Values estimated by a neural network for real and hypothetical materials (not simulated directly):

formula, symmetry, functional, G [GPa]
YSc8Sb3Ru12, R32, ML-DFT (r2SCAN), 85